Provenance: each value below was estimated by a machine-learned model emulating the named method, and none was calculated or measured. Some random noise has been added.

Evaluating the segregation energy (minimum dopant energy over interface sites minus its energy within the semiconductor) for a substitutional N atom at the interface of Au on Si(111) (remark: an idealized interface) with estimated r2SCAN gives -1.78 eV.
The estimated r2SCAN+rVV10 prediction for the interfacial work of separation of a film of Al(111) on VB(101) (CrB structure) with 2.2e14 N atoms per square centimetre at the interface (remark: this method has passed no lab check, and failed one on pairs that react) is 2.9 J/m².
Result for a defect pair in Si (Fd-3m) with the Te_Si substitutional defect next to F substituting for Si (remark: all defects neutral), estimated HSE06 level, defect-defect binding energy: 2.0 eV.
We consider one F atom in an interstitial position located at the Si(001)/amorphous HfO2 boundary (remark: an idealized interface; a learned potential made the glass), for which the estimated r2SCAN segregation energy (negative when the best interface site is more stable than a site inside the semiconductor) is about -2.4 eV.
Within the estimated r2SCAN+rVV10 approximation, the relaxed work of separation for Cu(111)/SrO-ended cubic perovskite-type SrTiO3(001) with 1.2e15 atoms/cm² of O between film and substrate (remark: this method failed a lab check: a work of adhesion's change between two substrates) takes the value about 0.69 J/m2.
With the estimated r2SCAN functional, the interfacial work of separation for the Au(111)/SrMoO4(001) (scheelite structure) stack with 13.8 atoms/nm² of Ti between the layers (remark: not checked against measurements) works out to 2.9 J/m2.
Applied to the Zr_i defect as a nearest neighbour of As on the Ge sublattice in SiGe, ordered as zinc blende (the real alloy is random), estimated HSE06 gives the pair binding energy (neutral charge states, negative if unbound) as 0.8 eV.
Estimated r2SCAN predicts the segregation energy per dopant atom for a single Co interstitial at the plane of contact between La3In and Si(001) (remark: an idealized interface) to be -1.7 eV.
With the estimated r2SCAN+rVV10 functional, the relaxed separation energy per unit area for the interface between Ag(111) and Pd2Si(11-21) (Fe2P structure) containing C at a dose of 7.5e14 cm^-2 (remark: this method has passed no lab check, and failed one on pairs that react) works out to 1.9 J/m².
In this work, the pair binding strength (energy by which the neutral pair lies below its separate neutral constituents) for a pair of adjacent defects in zinc-blende GaP comprising Sb on the Ga sublattice and Ni at a site normally held by Ga at the estimated HSE06 level is 1.0 eV.
For an interstitial Hf atom at the interface of Ge(001) with an overlayer of Al (remark: an idealized interface), the dopant segregation energy expected from estimated r2SCAN is about -3.3 eV.
The solute segregation energy (energy with the dopant at its preferred interface site less that with it in the semiconductor) for substitutional Sb on the Ge site at the interface of Ge(001) with an overlayer of Re (hcp) (remark: an idealized interface), according to estimated r2SCAN, is about -0.9 eV.
Estimated HSE06 | one C atom in place of a host O atom and substitutional In on the La site in adjacent positions in the La2O3 lattice | neutral-pair binding energy | 0.40 eV
When an extra B atom between lattice sites at the junction of Cr (bcc) and SiGe(001) (remark: an idealized interface) is treated with estimated r2SCAN, the segregation energy (best interface site versus semiconductor bulk, negative values favour pile-up) is about -0.5 eV.
We report the estimated r2SCAN+rVV10 relaxed work of separation (impurity left on the energetically preferred surface) for Ni2Si(210) (Co2Si structure) coated with Cu(111), with S at 0.55 monolayer coverage at the boundary (remark: this method has passed no lab check, and failed one on pairs that react) as 2.1 J/m².
The value we adopt for the estimated HSE06 defect-defect binding energy of MgO (Fm-3m) containing interstitial Fe and one Nb atom in an interstitial position as nearest neighbours (remark: all defects neutral) is 4.52 eV.
The estimated r2SCAN prediction for the segregation energy (minimum dopant energy over interface sites minus its energy within the semiconductor) of an extra C atom between lattice sites at the interface that Si(001) forms with NbCr2 (remark: an idealized interface) is -2.4 eV.
